Task: estimate the ML-r²SCAN result for LuZnBe(PO4)F4 (space group I-4m2).
Answer: electron effective mass 0.5 m_e

Task: estimate the ML-r2SCAN+rVV10 result for orthorhombic Li2SrF4 (space group Cmmm).
Answer: electron effective mass 0.6 m_e

Task: estimate the ML-r²SCAN result for hexagonal CsNdTe2 (space group P6_3/mmc).
Answer: electron effective mass 0.5 m_e

Task: estimate the ML-r2SCAN+rVV10 result for Ge3Te2Cl6 (space group P-1).
Answer: electron effective mass 1.5 m_e

Task: estimate the ML-r2SCAN+rVV10 result for monoclinic Ge3H5F5O (space group P2_1/c).
Answer: electron effective mass 1.5 m_e

Task: estimate the ML-r²SCAN result for monoclinic Pb2Sb2Si2O9 (space group P2_1/c).
Answer: electron effective mass 0.9 m_e

Task: estimate the ML-r2SCAN+rVV10 result for tetragonal AgCu2PO4 (space group P-42c).
Answer: electron effective mass 0.6 m_e

Q: What does ML-r²SCAN give for monoclinic Li5PaO5 (space group C2/m)?
A: The electron effective mass is 8 m_e.